crystal & space group & theory & K0 [GPa] \\
\hline
ZrNbGa2Co8Os6 & C2 & ML-DFT (r2SCAN) & 245 \\
Rb₁₆PbTi₁₅O₄₀ & Cm & ML-r²SCAN+U & 60 \\
YFeGeGa₂ & I4̄m2 & ML-DFT (r2SCAN) & 93 \\
Sr2Rh12P7 & P-3 & ML-DFT (r2SCAN) & 191 \\
Ti₄AsAuN₂ & Amm2 & ML-DFT (r2SCAN) & 183 \\
Y₂Ge₃ & Imm2 & ML-DFT (r2SCAN) & 77 \\
Y₂Rh₄PbIn₃ & P4̄m2 & ML-DFT (r2SCAN) & 112 \\
Sb₃S₄ & C2/m & ML-r²SCAN+D4 & 27.0 \\